| formula | symmetry | system | functional | remark | result |
|---|---|---|---|---|---|
| Co–Ni–Nb–P metallic glass (49 at.% Co, 8 at.% Ni, 7 at.% Nb and 36 at.% P) | - | - | ML-r2SCAN meta-GGA | a learned potential made the glass | formation energy per atom -0.4 eV atom⁻¹ |
| a-Al-Mg-O-N (cation ratio Al:Mg = 93:7, N/(N+O) = 0.5) | - | - | ML-r²SCAN+rVV10 | a learned potential made the glass | density 3.0 g/cm³ |
| VNi3 on a GaAs(001) substrate | - | - | ML-r²SCAN with HSE06 band edges | this method failed a lab check | n-SBH 0.7 eV |
| BaO(100) [Fm-3m]/BaCdF4(001) [I41/a] | - | - | ML-r²SCAN+rVV10 | this method failed a lab check | work of interfacial separation 0.9 J m-2 |
| In0.3125Ga0.6875As0.3125Sb0.6875/InxAl1−xAs (x = 0.3125) (substrate: InAs(001)) | - | - | ML-HSE06 + spin-orbit coupling | this method failed a lab check | conduction band offset Ec(second layer) − Ec(first layer) 0.3 eV |
| Sn2IrCo | #164 | - | ML-r2SCAN meta-GGA | - | predicted bandgap energy 0.0 eV |
| amorphous SiO2/HfO2 with an oxide layer of 75% Tb and 25% Na | - | - | ML-r2SCAN meta-GGA | a learned potential made the glass; this method failed a lab check; the HfO2 is largely crystalline | Vth shift -0.82 V |
| Bi4InTl3Ba8Te20 | #44 | - | ML-r²SCAN+rVV10 | - | direction-averaged phonon thermal conductivity of the isotopically pure crystal at 300 K from the Boltzmann transport equation with r2SCAN 0.4 W/m·K |
| B6As(01-12) [R-3m]/MoSe2(0001) [P63/mmc], lattice match 2 | - | - | ML-r²SCAN+rVV10 | this method failed a lab check | work of interfacial separation 0.6 J m-2 |
| RbPd3Hg2 | Cmcm | (110) surface | ML-r2SCAN meta-GGA | - | energy of adsorption of NH3 (r²SCAN meta-GGA) -0.6 eV |
| a-Si-B-O-N (cation ratio Si:B = 57:43, N/(N+O) = 0.41) | - | - | ML-r²SCAN+rVV10 | a learned potential made the glass | density 2.3 g/cm³ |
| Pm-3m TmIn3(110) on Immm Sr2PdO3(001) | - | - | ML-r²SCAN+rVV10 with HSE06 band edges | this method failed a lab check; 4f levels left out | n-SBH 0.4 eV |
| Im-3m Li(100) on Pa-3 MgTe2(100) | - | - | ML-r²SCAN+rVV10 with HSE06 band edges | this method failed a lab check | n-SBH 0.5 eV |
| a-Zr0.6Sr0.4Ox | - | - | ML-r²SCAN with HSE06's shift | a learned potential made the glass; this method failed a lab check | predicted band gap energy by the Tauc method 5.3 eV |
| Ca2B2O5 | P21/c | - | ML-r²SCAN, quasi-harmonic to first order | - | αV/3 at 300 K (r2SCAN) 9 ppm/K |
| PtMgSi(301) | #62 | - | ML-r2SCAN meta-GGA | - | γ_surf 1.2 J m-2 |
| a-Ge-La-O-N (cation ratio Ge:La = 88:12, N/(N+O) = 0.05) | - | - | ML-r²SCAN+rVV10 | a learned potential made the glass | density 4.4 g/cm³ |
| Sn3ZnSr4 | #44 | - | ML-r2SCAN meta-GGA | - | heat of formation -0.7 eV atom⁻¹ |
| Sc3Ni4Si4 | Immm | - | ML-r2SCAN meta-GGA | - | intraband plasma frequency 3.0 eV |
| 4H-SiC channel with an a-Nd0.6Zr0.4O1.7 dielectric | - | - | ML-r²SCAN with hybrid band edges | a learned potential made the glass; this method failed a lab check; 4f levels left out | conduction band offset (insulator relative to the semiconductor) 0.2 eV |
| Ti6Sc2La4O21 | #166 | - | ML-DD-r²SCANH with spin-orbit coupling | - | predicted bandgap energy 4.5 eV |
| largely disordered Pt3Zr/a-ZrO2 interface | - | - | ML-r2SCAN meta-GGA | a learned potential made the glass | work of separation with slabs frozen at the interface geometry 3.5 J m-2 |
| a-Zr0.38Ta0.37Hf0.25Ox | - | - | ML-r²SCAN+rVV10 | a learned potential made the glass | density 7.4 g/cm³ |
| ZrSSe | P4/nmm | (001) surface | ML-r²SCAN+rVV10 | - | VBM depth below vacuum 6.1 eV |